Calculated results with some random noise added

approximate r2SCAN run on GaP, Cl on interstitial sites carrying total charge +1, zinc-blende finished: long-range migration barrier (in all three dimensions) = 1.26 eV
approximate r2SCAN run on InP [F-43m], S migration by the vacancy mechanism, zinc-blende, on P's site, paired with a vacancy of P, charge 0 finished: energy barrier for diffusion (excluding formation) (in all three dimensions) = 2.29 eV
approximate r2SCAN run on Sc2O3 [Ia-3], diffusing W interstitials, q = +2, bixbyite, unpaired electrons: 2 finished: diffusion barrier (in all three dimensions) = 2.35 eV
approximate HSE06 run on Al2O3 [R-3c], migration of interstitial Sn, corundum, charge 0 (remark: In r2SCAN a form with the displaced host atom further from the guest, or the host further rearranged, lies up to 0.4 eV below the lowest compact form) finished: energy barrier for diffusion (excluding formation) (in all three dimensions) = 2.33 eV
approximate r2SCAN run on YF3, +1 state of Cu on interstitial sites, orthorhombic finished: energy barrier for diffusion (excluding formation) (along [0 1 0]) = 0.42 eV
approximate r2SCAN run on SrTiO3, Al_int carrying total charge +3, tetragonal finished: migration barrier (in all three dimensions) = 0.49 eV
approximate HSE06 run on Ga2O3, Ta interstitial in charge state +5, β-phase (remark: In r2SCAN a form with the displaced host atom further from the guest, or the host further rearranged, lies up to 0.3 eV below the lowest compact form; The r2SCAN search in 240 sites also met a path whose top is at only about 1.6 eV) finished: migration barrier (along [0 1 0]) = 1.77 eV
approximate r2SCAN run on YOF [R-3m], mobile interstitial Mn, q = +2, rhombohedral, unpaired electrons: 5 (remark: In r2SCAN the search met a form with two or more host atoms on other elements' sites, 2.6 eV under the path's top) finished: energy barrier for diffusion (excluding formation) (within the (0 0 1) plane) = 3.15 eV
approximate r2SCAN run on SiC, +4 state of Hf_int, 4H finished: migration barrier (within the (0 0 1) plane) = 2.28 eV
approximate r2SCAN run on C [Fd-3m], interstitial Mg, q = +2, diamond-cubic finished: diffusion barrier (in all three dimensions) = 2.12 eV
approximate r2SCAN run on LaAlO3 [R-3c], interstitial Br diffusion, rhombohedral, charge -1 finished: migration barrier (in all three dimensions) = 1.14 eV
approximate HSE06 run on In2O3 [Ia-3], Sn migration by the interstitial mechanism, bixbyite, charge +4 (remark: In r2SCAN a form with the displaced host atom further from the guest, or the host further rearranged, lies up to 0.9 eV below the lowest compact form; The r2SCAN search in 320 sites also met a path whose top is at only about 1.4 eV; The lowest form's or the saddle's largest moves, in the smaller cell and then in HSE06, add up to over 0.8 Å, so HSE06's value is less sure) finished: diffusion barrier (in all three dimensions) = 1.55 eV
approximate r2SCAN run on Hf0.5Zr0.5O2 in hafnia's polar orthorhombic form, with Hf and Zr in alternate (001) planes, 0 state of Ar interstitial (remark: r2SCAN's barrier changed by -0.35 eV from the smaller supercell to the larger, so it may not be converged in the cell's size) finished: migration barrier (along [0 0 1]) = 1.92 eV
approximate HSE06 run on ZnS [F-43m], Au in interstitial configuration, q = +1, zinc-blende finished: kinetic barrier to long-range diffusion (in all three dimensions) = 0.83 eV
approximate r2SCAN run on GaSb [F-43m], Ca on the Ga site paired with a Ga vacancy, q = -4, zinc-blende (remark: The guest and the vacancy have formal charges of one sign, so they may repel, and be kept together only by the definition) finished: diffusion barrier (in all three dimensions) = 1.65 eV
approximate HSE06 run on HfO2 [P21/c], Si_i in charge state +4, monoclinic finished: activation energy for migration (within the (1 0 0) plane) = 2.81 eV